Output of a DFT surrogate for materials that may not exist (not simulated directly).

| Compound | Space group | System | Method | Remark | Result |
|---|---|---|---|---|---|
| Sc2CdO4 | Fd-3m | (311) surface, from the bulk band edges | ML-HSE06 hybrid DFT | - | valence band maximum below the vacuum level 6.28 eV |
| ZnGeO3 | R3c | Sb on Ge's site | ML-r2SCAN with HSE06 band edges | further charges may be stable | (+/0) CTL above the VBM 3.68 eV |
| WMgF6 | R-3 | - | ML-HSE06 hybrid DFT | - | predicted VBM–CBM gap 2.08 eV |
| MnCaBaS3 | Pnma | - | ML-r2SCAN meta-GGA | - | shear modulus 27.4 GPa |
| Ti4Rb4PoGeO14 | I41/a | (211) surface | an ML model of the study of adsorption in HSE06+D4 (starting from r2SCAN+rVV10's structures) | - | energy change on hydrogen adsorption using the HSE06 hybrid functional with Grimme's D4 dispersion -0.38 eV |
| GaAuIr | P4mm | (001) surface | ML-r2SCAN meta-GGA | - | surface energy per unit area 0.98 J/m^2 |
| a-Se73Ge10Bi9As8 | - | - | ML-r2SCAN+D3 | a learned potential made the glass | predicted E_gap (excl. tail states) 1.59 eV |
| a-As46Se37Ga17 | - | - | an ML model of a learned potential | - | mass density (ρ) 4.59 g/cc |
| Mn2TiO4 | Imma | (011) surface | ML-r2SCAN meta-GGA | - | surface energy per unit area 1.03 J/m^2 |
| a-Sc0.9Al0.1O1.5 in contact with Ge7Sn | - | - | ML-r2SCAN with hybrid band edges | a learned potential made the glass; this method failed a lab check | conduction band discontinuity (barrier for electrons) 3.13 eV |
| Cr2CaF10 | C2 | (100) surface | ML-r2SCAN+U | - | valence band maximum below the vacuum level 8.62 eV |
| SnZn3BeMg3As6 | Cm | - | ML-HSE06 hybrid DFT | - | predicted VBM–CBM gap 0.99 eV |
| Sr2TeRuO6 | Fm-3m | - | ML-HSE06 hybrid DFT | - | predicted VBM–CBM gap 1.10 eV |
| Au3Zn7HfBa | Cm | (001) surface | ML-r2SCAN meta-GGA | - | E_vac − EF 2.27 eV |
| Pa3TlO8 | P63/mmc | - | ML-r2SCAN+rVV10 | - | formation energy from the elements -3.48 eV/atom |
| Ti3Ga9Fe4Ru8 | C2/m | - | ML-r2SCAN meta-GGA | - | unscreened plasma frequency 2.05 eV |
| Pd2Cu2Fe2Yb | P4/n | (001) surface | ML-r2SCAN meta-GGA | - | surface energy per unit area 1.54 J/m^2 |
| BaSe3(100)/Si(110) heterostructure, fit 2 | - | - | ML-r2SCAN+rVV10 with HSE06 band edges | - | valence band offset of BaSe3 with respect to Si -0.60 eV |
| LuLa on amorphous ZrO2 | - | - | ML-r2SCAN meta-GGA | a learned potential made the glass; this method failed a lab check | gate electrode EWF 3.60 eV |
| Zn3Co3Y2Ge4 | P6/mmm | (0001) surface | ML-RPBE | - | adsorption energy of atomic nitrogen at the GGA-RPBE level 0.04 eV |
| a-HfO2 covered by InV | - | - | ML-r2SCAN meta-GGA | a learned potential made the glass | unrelaxed work of separation 0.71 J/m^2 |
| Zn3MgCa3SrBa | P63mc | - | ML-r2SCAN meta-GGA | - | formation energy from the elements -0.14 eV/atom |
| Li3Mn2In3Co3Ge7 | P63/mmc | (21-30) surface | ML-r2SCAN meta-GGA | - | surface energy per unit area 0.96 J/m^2 |
| NiCu2PSe4 | P1 | - | ML-r2SCAN+rVV10 | - | predicted VBM–CBM gap 0.04 eV |